# Neural-network predictions for real and hypothetical materials

Calculations on a (010)-oriented surface of As1 B1 Mg3 O7 [No. 8] (from the bulk band edges) with ML-HSE06 yield a VBM depth below vacuum of 7.4 eV.
Calculations on the In0.375Ga0.625P–In0.625Ga0.375P heterointerface, (110) orientation, at the in-plane lattice constant of Al0.625Ga0.375P with ML-HSE06+SOC (remark: this method failed a lab check) yield a conduction band offset ΔE_c (positive if lower in In0.375Ga0.625P) of -0.2 eV.
Calculations on W (110)/α-In2Se3 monolayer (octahedral In down) with ML-r²SCAN+rVV10 with HSE06 band edges (remark: this method failed a lab check) yield an n-SBH of 0.2 eV.
With ML-r²SCAN+rVV10, we obtain for CaF2 (111) on a TlBiS2 (0001) substrate (remark: this method failed a lab check) a work of interfacial separation of 0.2 J m⁻².
Calculations on Cr4 Ga1 Na1 S8 [No. 216] (at a temperature of 300 K) with ML-r2SCAN yield a κ_L (isotopically pure) of 10 W/m-K.
With ML-r²SCAN+rVV10, we obtain for amorphous Si66K34 oxide (remark: a learned potential made the glass) a Young's modulus E of 39 GPa.
Calculations on bilayer P2O3 with ML-r²SCAN+rVV10 (remark: this method failed a lab check) yield an interlayer separation energy of 0.21 J m⁻².
Calculations on the (110) surface of AlSb [F-43m] (from the bulk band edges) with ML-r²SCAN+rVV10 yield a VBM depth below vacuum of 5.1 eV.
Calculations on Cd2 Se3 Zn1 [No. 44] with ML-r2SCAN (remark: without LO-TO splitting) yield a highest Γ-point phonon frequency of 210 cm⁻¹.
With ML-r2SCAN, we obtain for Al4 La5 Zn1 [No. 123] a shear modulus of 28 GPa.
With ML-r2SCAN, we obtain for Ge1 Os2 Sn1 [No. 59] a shear modulus of 75 GPa.
With ML-r2SCAN, we obtain for a neutral C vacancy in MgBe6C2N2 [P-4m2] (C-rich) a formation enthalpy of 3.1 eV.
Calculations on amorphous B-C-N-H (30 at.% C, 19 at.% N and 7 at.% H, balance B, 2.817 g/cm3) with ML-r²SCAN+rVV10 (remark: a learned potential made the glass) yield a formation energy relative to the pure elements of -0.1 eV atom⁻¹.
With ML-r²SCAN, quasi-harmonic to first order, we obtain for Hf3 O8 Sn1 [No. 121] a r²SCAN orientation-averaged coefficient of linear thermal expansion at 300 K of 11 ×10⁻⁶ K⁻¹.
With ML-r²SCAN with HSE06 band edges, we obtain for an O vacancy defect in Ca1 O4 W1 [No. 13] (remark: further charges may be stable) a (+1/0) defect level above the top of the valence band of 3.7 eV.
Calculations on Hg1 S3 Se1 W2 [No. 8] with ML-r²SCAN+rVV10 yield a mean κ_lat at 300 K with no phonon–isotope scattering (r2SCAN phonon BTE) of 11 W/m-K.
With ML-r2SCAN, we obtain for the (310) surface of NaBiCu2F8 [I422] (from the bulk band edges) a VBM depth below vacuum of 7.6 eV.
Calculations on an orthorhombic CaSnO3 (001)/HfO2 (010) (Pbca) junction with ML-r²SCAN+rVV10 with HSE06 band edges yield a valence band offset ΔE_v (positive if lower in HfO2) of 0.0 eV.
Calculations on CsNaCaSiS4 [I212121] with ML-r2SCAN yield a mean κ_lat at 300 K with no phonon–isotope scattering (r2SCAN phonon BTE) of 1.1 W/m-K.
With ML-HSE06, we obtain for a (111)-oriented surface of Fe1 O6 Si2 V1 [No. 60] (from the bulk band edges) a VBM depth below vacuum of 5.2 eV.
With ML-r²SCAN, from the Fermi surface, we obtain for Cs2 In1 S1 [No. 194] an average plasma frequency of 1.8 eV.
With ML-RPBE, we obtain for a (102)-oriented surface of Li1 Nb1 O5 Sn1 [No. 62] an E_ads(O) from RPBE of 2.7 eV.
With ML-r²SCAN+U, we obtain for NaCa3NbB6O21 [P21/c] a static dielectric constant ε_0 of 8.
With ML-r²SCAN+rVV10, we obtain for Ho (10-10) on a Na3AuO (100) (Pm-3m) substrate (remark: this method failed a lab check) a work of interfacial separation of 2.0 J m⁻².